formula; space group; method; result
zircon-type SmVO4; -; ML-r2SCAN; integrated intensity of the strongest infrared absorption band 2876 km/mol
La2In7; P-3m1; ML-r2SCAN; ε2^inter(0.5 eV) 105